Machine-learning estimates, not calculations

According to estimated r2SCAN+rVV10, Cmce BaB2Se6(001) on I-42d ZnSnP2(110) has an ideal work of separation (W_sep) of 0.33 J/m^2.
According to estimated r2SCAN+rVV10, cubic SrTiO3(110) covered by fcc Al(110) (remark: this method failed a lab check: work of separation) has an ideal work of separation (W_sep) of 1.63 J/m^2.
According to estimated r2SCAN+rVV10, P-3m1 Ta2C(01-11) on Fm-3m Ir(100) has an ideal work of separation (W_sep) of 5.41 J/m^2.
According to estimated r2SCAN+rVV10, tetragonal ScVO4(101) covered by cubic ZrRu(110) (remark: this method failed a lab check: work of separation) has an ideal work of separation (W_sep) of 2.33 J/m^2.
According to estimated r2SCAN+rVV10, Zr(0001) on a Li3PO4(110) substrate (remark: this method failed a lab check: a work of adhesion's change between two substrates) has a separation work of 0.92 J/m^2.
According to estimated r2SCAN+rVV10, trigonal Ho2O2Se(0001) covered by cubic RbHgF3(100) has an ideal work of separation (W_sep) of 1.28 J/m^2.
At the estimated r2SCAN+rVV10 level, rhombohedral MgCN2(01-12) covered by trigonal La2O2S(0001) shows an ideal work of separation (W_sep) of 0.65 J/m^2.
According to estimated r2SCAN+rVV10, R32 Ni3Se2(01-12) on Pnma SrHfO3(001) (remark: this method failed a lab check: work of separation) has an ideal work of separation (W_sep) of 0.92 J/m^2.